SnTiMoO6 in P42nm / ML-HSE06 / high-frequency dielectric constant: 5.72
BeHfN<sub>2</sub> in P4/nmm / ML-r²SCAN / high-frequency dielectric constant: 6.92
Zn<sub>2</sub>Sn<sub>3</sub>O<sub>8</sub> in P4<sub>3</sub>32 / ML-HSE06 / high-frequency dielectric constant: 3.61
SiP<sub>4</sub>S<sub>4</sub> in I-4 / ML-r²SCAN / ε<sub>elec</sub> from r2SCAN: 5.65
MnB<sub>2</sub>O<sub>4</sub> in Pbcn / ML-HSE06 / high-frequency dielectric constant: 2.90
BeB<sub>2</sub>C<sub>2</sub> in Pm / ML-HSE06 / high-frequency dielectric constant: 7.16
Y4Nb2SO9 in P21 / ML-r²SCAN / high-frequency dielectric constant: 5.68
Ba2FeI7 in C2/c / ML-r²SCAN / high-frequency dielectric constant: 5.04
Pd2MgGe2O7 in P-421m / ML-HSE06 / high-frequency dielectric constant: 3.68
La<sub>2</sub>Ti<sub>4</sub>O<sub>11</sub> in P6<sub>3</sub>/m / ML-HSE06, on the structure from r2SCAN / optical dielectric constant ε<sub>∞</sub> calculated with HSE06: 4.85
BaCa<sub>3</sub>Zr<sub>4</sub>O<sub>12</sub> in Pm / ML-HSE06 / high-frequency dielectric constant: 4.03
Ca<sub>2</sub>H<sub>4</sub>SeS<sub>3</sub> in P2<sub>1</sub> / ML-r²SCAN / ε<sub>elec</sub> from r2SCAN: 3.90
LaScNpO<sub>6</sub> in P-31c / ML-r²SCAN / ε<sub>elec</sub> from r2SCAN: 4.50
Li<sub>2</sub>PaBr<sub>6</sub> in P-31m / ML-r²SCAN / high-frequency dielectric constant: 3.47
Cs<sub>3</sub>GaSe<sub>3</sub> in P2<sub>1</sub>/c / ML-HSE06 / high-frequency dielectric constant: 3.83
CsKBa<sub>4</sub>Ta<sub>3</sub>Nb<sub>3</sub>O<sub>20</sub> in P4/mmm / ML-r²SCAN / high-frequency dielectric constant: 4.39